These calculated values have been blurred a little, so none is exact

1. GaP, Hf_Ga–V_Ga pair with charge -2, zinc-blende: approximate HSE06 migration barrier (in all three dimensions) 2.1 eV